compound; symmetry; method; n_∞
ZnSnVF6; P-31c; ML-r²SCAN+U shifted to the HSE06 gap; 1.66